Estimates for ideal, clean interfaces

| compound | method | remark | W_sep [J m⁻²] |
|---|---|---|---|
| P63/mmc Ru(10-11) on P41212 SiO2(100) | ML-r2SCAN+rVV10 | this method failed a lab check: work of separation | 2.43 |
| Pm-3m BaMoO3(110)/Immm LiC(101) interface | ML-r2SCAN+rVV10 | this method failed a lab check: work of separation | 0.6 |
| Fd-3m MgCu2(111) on R-3m Bi(0001) | ML-r2SCAN+rVV10 | - | 1.14 |
| Cmcm titanium disilicide (001)/P2_1/c lanthanum vanadate (001) interface | ML-r2SCAN+rVV10 | this method failed a lab check: work of separation | 0.86 |